Within ML-r2SCAN meta-GGA, La3Ni4Cu7 (C2/m) is found to have a B0 of 103 GPa.
La9Nd3Ge4N4 (P3m1) was studied in ML-r2SCAN+rVV10, where its B0 equals 68 GPa.
Within ML-r2SCAN meta-GGA, Rb2CuVO4 (C2/c) is found to have a B0 of 34.7 GPa.
Within ML-r2SCAN meta-GGA, Pr6Sb2P (P-62m) is found to have a B0 of 58 GPa.
Within ML-r2SCAN meta-GGA, KGa(CO3)2 (R-3) is found to have a B0 of 65 GPa.
Ca5GaO6 (C2/m) was studied in ML-r2SCAN meta-GGA, where its B0 equals 119 GPa.
Cs4SiTe4 (P-43n) was studied in ML-r2SCAN+D4, where its B0 equals 12.4 GPa.
La3In3AlGe2 (P-62m) was studied in ML-r2SCAN meta-GGA, where its B0 equals 62 GPa.
Within ML-r2SCAN+U+rVV10, Mn3In2Br8 (C2/m) is found to have a B0 of 17.4 GPa.
Within ML-r2SCAN meta-GGA, La3Ir7Li2 (R-3m) is found to have a B0 of 164 GPa.
Within ML-r2SCAN meta-GGA, Sr3Ni2Ag2Si4 (Immm) is found to have a B0 of 69 GPa.
Ag2AuSn4 (C2/m) was studied in ML-r2SCAN meta-GGA, where its B0 equals 69 GPa.